{"compound": "a-Al0.58Y0.3Hf0.12O1.38N0.12", "method": "ML-r2SCAN with HSE06's shift", "remark": "a learned potential made the glass; this method failed a lab check", "estimated Tauc-plot optical bandgap [eV]": 4.98}
{"compound": "amorphous Zr30S67Te3", "method": "ML-r2SCAN with HSE06's shift", "remark": "a learned potential made the glass; this method failed a lab check", "estimated Tauc-plot optical bandgap [eV]": 2.22}
{"compound": "amorphous Al90Zr10 oxide", "method": "ML-r2SCAN with HSE06's shift", "remark": "a learned potential made the glass; this method failed a lab check", "estimated Tauc-plot optical bandgap [eV]": 5.67}
{"compound": "a-As56Se23Sn21", "method": "ML-r2SCAN with HSE06's shift", "remark": "a learned potential made the glass; this method failed a lab check", "estimated Tauc-plot optical bandgap [eV]": 0.49}
{"compound": "amorphous Ta68Ga32 oxide", "method": "ML-r2SCAN with HSE06's shift", "remark": "a learned potential made the glass; this method failed a lab check", "estimated Tauc-plot optical bandgap [eV]": 4.82}
{"compound": "a-Al0.7Si0.3O1.2N0.3", "method": "ML-r2SCAN with HSE06's shift", "remark": "a learned potential made the glass; this method failed a lab check", "estimated Tauc-plot optical bandgap [eV]": 5.34}
{"compound": "amorphous Sb43As19Te38", "method": "ML-r2SCAN with HSE06's shift", "remark": "a learned potential made the glass; this method failed a lab check", "estimated Tauc-plot optical bandgap [eV]": 0.46}
{"compound": "a-Hf59Se21Te12Si8", "method": "ML-r2SCAN with HSE06's shift", "remark": "a learned potential made the glass; this method failed a lab check", "estimated Tauc-plot optical bandgap [eV]": 2.50}
{"compound": "amorphous Al73Ba14Sr13 oxynitride with 31% N", "method": "ML-r2SCAN with HSE06's shift", "remark": "a learned potential made the glass; this method failed a lab check", "estimated Tauc-plot optical bandgap [eV]": 4.05}
{"compound": "amorphous Si94Sr6 oxynitride with 20% N", "method": "ML-r2SCAN with HSE06's shift", "remark": "a learned potential made the glass; this method failed a lab check", "estimated Tauc-plot optical bandgap [eV]": 5.74}
{"compound": "a-Al0.73Y0.27O1.19N0.21", "method": "ML-r2SCAN with HSE06's shift", "remark": "a learned potential made the glass; this method failed a lab check", "estimated Tauc-plot optical bandgap [eV]": 4.82}
{"compound": "amorphous Al47As46B7 oxide", "method": "ML-r2SCAN with HSE06's shift", "remark": "a learned potential made the glass; this method failed a lab check", "estimated Tauc-plot optical bandgap [eV]": 4.82}
{"compound": "amorphous Ge76Hf24 oxynitride with 27% N", "method": "ML-r2SCAN with HSE06's shift", "remark": "a learned potential made the glass; this method failed a lab check", "estimated Tauc-plot optical bandgap [eV]": 3.75}
{"compound": "amorphous Si43Sn7S36Te14", "method": "ML-r2SCAN with HSE06's shift", "remark": "a learned potential made the glass; this method failed a lab check", "estimated Tauc-plot optical bandgap [eV]": 1.58}
{"compound": "a-Al2O3-La2O3-SrO (34.7 mol% SrO and 26.4 mol% La2O3, balance Al2O3)", "method": "ML-r2SCAN with HSE06's shift", "remark": "a learned potential made the glass; this method failed a lab check", "estimated Tauc-plot optical bandgap [eV]": 5.48}
{"compound": "amorphous Si61Fe39 oxynitride with 51% N", "method": "ML-r2SCAN with HSE06's shift", "remark": "a learned potential made the glass; this method failed a lab check", "estimated Tauc-plot optical bandgap [eV]": 3.72}